Compound	Functional	Remark	Electron barrier height [eV]
RuO2(110)–single-layer SnSe interface	ML-r2SCAN+rVV10 with HSE06 band edges	this method failed a lab check	0.99
IrO2(110)–single-layer SnSe interface	ML-r2SCAN+rVV10 with HSE06 band edges	this method failed a lab check	0.90
Td-WTe2–single-layer GaS interface	ML-r2SCAN+rVV10 with HSE06 band edges	this method failed a lab check	1.09
NiAl(110)–single-layer MoTe2 interface	ML-r2SCAN+rVV10 with HSE06 band edges	this method failed a lab check	0.54